However they are worded, all statements below give machine-learned estimates of the named method's results, not calculations or measurements. Some random noise has been added.

The ML-r2SCAN+rVV10 number for the film-substrate work of separation (including relaxation, with the impurity remaining on the surface where it is more stable) of the W(110)/N-ended TaN(10-12) (tungsten carbide structure) stack with F at 10.5 atoms per nm² between the layers (remark: this method has passed no lab check, and failed one on pairs that react) is about 0.91 J/m2.
We consider P at a site normally held by Si at the Pt2Si/Si(111) interface (remark: an idealized interface), for which the ML-r2SCAN interface segregation energy (lowest-energy interface site minus semiconductor bulk site) is about -0.51 eV.
The ML-HSE06 defect-pair binding energy for Mo substituting for Si and Mo at a site normally held by Si on neighbouring sites in Si (Fd-3m) (remark: all defects neutral) is 1.6 eV.
Density functional theory with ML-HSE06 puts the defect-pair binding energy (all species neutral, positive for attraction) for Ti at an interstitial site with the Ru interstitial as its nearest neighbour in rutile TiO2 at about -1.4 eV.
The binding energy (energy released when two neutral defects form a neutral pair) that ML-HSE06 assigns to a single Zn atom replacing Si directly beside a single Pd atom replacing Ge in SiGe (F-43m) is about 0.9 eV.
The pair binding energy (energy of the isolated neutral defects minus that of the neutral pair) for a vacancy left by a missing O atom immediately neighbouring a single Pd interstitial in CeO2, according to ML-HSE06, is 2.64 eV.
Next is the B_i defect at the boundary between Si(111) and a film of VGe2 (remark: an idealized interface), where ML-r2SCAN puts the segregation energy (best interface site versus semiconductor bulk, negative values favour pile-up) at about -3.45 eV.
Property: interfacial work of separation (both surfaces relaxed, impurity retained by the one that binds it more strongly); system: an overlayer of Na(110) on C54-type TiSi2(001) with 5.1e14 O atoms per square centimetre at the buried interface (remark: this method has passed no lab check, and failed one on pairs that react); ML-r2SCAN+rVV10 value: about 1.3 J/m2.
Modelling substitutional Sn on the Ge site at the interface that Ge(001) forms with Yb3Si5 (remark: an idealized interface) with ML-r2SCAN, one finds that the dopant segregation energy is -0.2 eV.
Result for the Zr_i defect paired with an extra Sc atom between lattice sites at nearest-neighbour distance in SiGe, ordered as zinc blende (the real alloy is random), ML-HSE06 level, binding energy (cost of moving the two defects far apart, all species neutral): 1.35 eV.
